{"formula": "TiO2(101) (anatase structure) covered by Zn(0001)", "xc": "ML-r2SCAN+rVV10", "remark": "this method failed a lab check", "separation work [J m-2]": 0.5}
{"formula": "HfC(110) (rock salt structure) covered by Pd(111)", "xc": "ML-r2SCAN+rVV10", "remark": "this method failed a lab check", "separation work [J m-2]": 4.6}
{"formula": "Ta2B(101) (CuAl2 structure) covered by Cu3Au(111)", "xc": "ML-r2SCAN+rVV10", "remark": "this method failed a lab check", "separation work [J m-2]": 3.8}
{"formula": "PbF2(110) (fluorite structure) covered by Bi(0001)", "xc": "ML-r2SCAN+rVV10", "remark": "this method failed a lab check", "separation work [J m-2]": 0.2}
{"formula": "HfSi2(111) (C49 structure) covered by Sb(0001)", "xc": "ML-r2SCAN+rVV10", "remark": "this method failed a lab check", "separation work [J m-2]": 0.7}
{"formula": "Si-ended CoSi(111) (FeSi structure) covered by Li(110)", "xc": "ML-r2SCAN+rVV10", "remark": "this method failed a lab check", "separation work [J m-2]": 2.5}
{"formula": "NiSi(111) (MnP structure) covered by Rh(001)", "xc": "ML-r2SCAN+rVV10", "remark": "this method failed a lab check", "separation work [J m-2]": 4.8}
{"formula": "Ir(111) on Ni2Si(210) (Co2Si structure)", "xc": "ML-r2SCAN+rVV10", "remark": "this method failed a lab check", "separation work [J m-2]": 4.5}
{"formula": "Ta-ended Ta2N(0001) (ε-Fe2N structure) covered by Na(110)", "xc": "ML-r2SCAN+rVV10", "remark": "this method failed a lab check", "separation work [J m-2]": 1.6}
{"formula": "ThO2(110) (fluorite structure) covered by Be(0001)", "xc": "ML-r2SCAN+rVV10", "remark": "this method failed a lab check", "separation work [J m-2]": 1.0}
{"formula": "Ta-ended Ta2B(001) (CuAl2 structure) covered by Cd(0001)", "xc": "ML-r2SCAN+rVV10", "remark": "this method failed a lab check", "separation work [J m-2]": 2.7}
{"formula": "ZrO2-ended BaZrO3(001) (cubic perovskite structure) covered by Ru(0001)", "xc": "ML-r2SCAN+rVV10", "remark": "this method failed a lab check", "separation work [J m-2]": 1.4}
{"formula": "MoO2(100) (tugarinovite structure) covered by Pb(111)", "xc": "ML-r2SCAN+rVV10", "remark": "this method failed a lab check", "separation work [J m-2]": 0.7}
{"formula": "TiAl-ended Ti3AlC(001) (antiperovskite structure) covered by Ce(001)", "xc": "ML-r2SCAN+rVV10", "remark": "this method failed a lab check", "separation work [J m-2]": 2.4}
{"formula": "TiSi(210) (FeB structure) covered by Co(0001)", "xc": "ML-r2SCAN+rVV10", "remark": "this method failed a lab check", "separation work [J m-2]": 3.7}
{"formula": "SiO2(100) (rutile structure) covered by Zn(0001)", "xc": "ML-r2SCAN+rVV10", "remark": "this method failed a lab check", "separation work [J m-2]": 0.3}
{"formula": "Na(110) on TaN-ended Ta2N(10−11) (ε-Fe2N structure)", "xc": "ML-r2SCAN+rVV10", "remark": "this method failed a lab check", "separation work [J m-2]": 1.1}
{"formula": "Ga2O3(010) (β-gallia structure) covered by Ag(001)", "xc": "ML-r2SCAN+rVV10", "remark": "this method failed a lab check", "separation work [J m-2]": 1.3}
{"formula": "TiSi2(001) (C54 structure) covered by Ni(001)", "xc": "ML-r2SCAN+rVV10", "remark": "this method failed a lab check", "separation work [J m-2]": 4.7}
{"formula": "CaZrO3(001) (orthorhombic perovskite structure) covered by Cu(001)", "xc": "ML-r2SCAN+rVV10", "remark": "this method failed a lab check", "separation work [J m-2]": 1.2}
{"formula": "Ta2O5(110) (B-type pentoxide structure) covered by Sc(0001)", "xc": "ML-r2SCAN+rVV10", "remark": "this method failed a lab check", "separation work [J m-2]": 3.0}
{"formula": "YSi(111) (CrB structure) covered by In(101)", "xc": "ML-r2SCAN+rVV10", "remark": "this method failed a lab check", "separation work [J m-2]": 1.5}
{"formula": "Ru(0001) on KBr(110) (rock salt structure)", "xc": "ML-r2SCAN+rVV10", "remark": "this method failed a lab check", "separation work [J m-2]": 0.6}
{"formula": "LaOBr(001) (matlockite structure) covered by Bi(0001)", "xc": "ML-r2SCAN+rVV10", "remark": "this method failed a lab check", "separation work [J m-2]": 0.2}
{"formula": "Cd(0001) on MoC(10−10) (tungsten carbide structure)", "xc": "ML-r2SCAN+rVV10", "remark": "this method failed a lab check", "separation work [J m-2]": 1.7}
{"formula": "NbO(110) (niobium monoxide structure) covered by Pt(111)", "xc": "ML-r2SCAN+rVV10", "remark": "this method failed a lab check", "separation work [J m-2]": 4.0}
{"formula": "PtCoO2(01−12) (delafossite structure) covered by Cr(110)", "xc": "ML-r2SCAN+rVV10", "remark": "this method failed a lab check", "separation work [J m-2]": 3.6}
{"formula": "Sb2O3(100) (valentinite structure) covered by Pb(111)", "xc": "ML-r2SCAN+rVV10", "remark": "this method failed a lab check", "separation work [J m-2]": 0.2}
{"formula": "TiB(101) (FeB structure) covered by Rh(111)", "xc": "ML-r2SCAN+rVV10", "remark": "this method failed a lab check", "separation work [J m-2]": 5.0}
{"formula": "N-ended Ta2N(−12−11) (ε-Fe2N structure) covered by Ru(0001)", "xc": "ML-r2SCAN+rVV10", "remark": "this method failed a lab check", "separation work [J m-2]": 4.2}
{"formula": "Nb(110) on N-ended Ti3AlN(001) (antiperovskite structure)", "xc": "ML-r2SCAN+rVV10", "remark": "this method failed a lab check", "separation work [J m-2]": 3.5}
{"formula": "Li2CO3(001) (zabuyelite structure) covered by Zr(0001)", "xc": "ML-r2SCAN+rVV10", "remark": "this method failed a lab check", "separation work [J m-2]": 0.9}